Estimated by a model fitted to DFT

I41/amd TbVO4(100) on F-43m YPtSb(110); ML-r2SCAN+rVV10; work of separation W_sep 1.47 J/m²
Pm-3m SmRh(100)/I-4 ZnIn2Te4(100) junction; ML-r2SCAN+rVV10 (remark: this method failed a lab check: work of separation); work of separation W_sep 1.92 J/m²
Pm-3m LaSn3(111)/Pmmm KAuO2(001) junction; ML-r2SCAN+rVV10 (remark: this method failed a lab check: work of separation); work of separation W_sep 0.27 J/m²
Pa-3 PdSb2(100) on P6/mmm VB2(10-12); ML-r2SCAN+rVV10; work of separation W_sep 2.37 J/m²
I4/m Nb5Se4(110)/Pnma Sr3SiO(001) junction; ML-r2SCAN+rVV10 (remark: this method failed a lab check: work of separation); work of separation W_sep 1.1 J/m²
I4/mmm Hf3Te2(001) on C2/m TaSb2(10-1); ML-r2SCAN+rVV10; work of separation W_sep 0.4 J/m²
Sr(111) deposited on V-terminated V3Si(001) (A15 type); ML-r2SCAN+rVV10 (remark: this method has passed no lab check, and failed one on pairs that react); work of separation W_sep 1.62 J/m²
R-3c Al2O3(01-12)/P6_3mc BeO(10-10) junction; ML-r2SCAN+rVV10; work of separation W_sep 1.18 J/m²
Pm-3m NdCd(110)/Imm2 Cu2SnTe3(010) junction; ML-r2SCAN+rVV10; work of separation W_sep 1.43 J/m²
Cmcm Y3Ge4(001)/P6_3/m Si3N4(10-10) junction; ML-r2SCAN+rVV10 (remark: this method failed a lab check: work of separation); work of separation W_sep 2.34 J/m²
Fm-3m Co2MnGa(110)/F-43m GaAs(110) junction; ML-r2SCAN+rVV10 (remark: this method failed a lab check: work of separation); work of separation W_sep 2.22 J/m²
I4/mcm Zr2Si(101)/P-3m1 Co2AlSi2(0001) junction; ML-r2SCAN+rVV10; work of separation W_sep 3.55 J/m²
P4/mmm Ca3BN3(110) on P-3m1 SrMg2N2(0001); ML-r2SCAN+rVV10; work of separation W_sep 1.07 J/m²
Fd-3m HfMo2(111)/R-3 La4Ti3O12(01-12) junction; ML-r2SCAN+rVV10 (remark: this method failed a lab check: work of separation); work of separation W_sep 2.61 J/m²
Pm-3m YbIn(111) on P63/mmc MoS2(0001); ML-r2SCAN+rVV10 (remark: this method failed a lab check: work of separation); work of separation W_sep 1.05 J/m²
Pm-3m TaIr3(100)/I4_1/a BaWO4(112) junction; ML-r2SCAN+rVV10 (remark: this method failed a lab check: work of separation); work of separation W_sep 1.42 J/m²
P-3m1 SiTe2(10-10) on Cmcm MgTi2O5(001); ML-r2SCAN+rVV10 (remark: this method failed a lab check: work of separation); work of separation W_sep 0.27 J/m²
F-43m GaAs(110)/R-3m B(11-20) junction; ML-r2SCAN+rVV10; work of separation W_sep 1.51 J/m²
P63/mmc Ru(10-11) on P63/mmc PtSb(10-10); ML-r2SCAN+rVV10; work of separation W_sep 2.72 J/m²
Pm-3m LuMg(111)/R-3m MgB9N(0001) junction; ML-r2SCAN+rVV10 (remark: this method failed a lab check: work of separation); work of separation W_sep 3.2 J/m²
P2_1/c SrBiO3(011)/P-3m1 MgAl2C2(0001) junction; ML-r2SCAN+rVV10; work of separation W_sep 1.57 J/m²
Y(0001) on Ta2O5(111) (B-type pentoxide structure); ML-r2SCAN+rVV10 (remark: this method failed a lab check: a work of adhesion's change between two substrates); work of separation W_sep 2.67 J/m²
P-3m1 CaZn2As2(0001) on Pnma YScO3(110); ML-r2SCAN+rVV10; work of separation W_sep 1 J/m²
P6_3/mmc Ta4AlC3(0001)/Fdd2 Y3Ge5(011) junction; ML-r2SCAN+rVV10; work of separation W_sep 3.56 J/m²